Machine-learning estimates, not calculations

{"formula": "baddeleyite-type HfO2", "case": "complex of an indium atom occupying a hafnium site and sodium replacing a hafnium atom", "xc": "estimated HSE06", "remark": "shallow levels aren't counted", "0/-1 ionization level above the VBM [eV]": 0.8}